formula	space group	method	density [g/cm³]
Ta7B2	I-4m2, #119	ML-DFT (r2SCAN)	15.8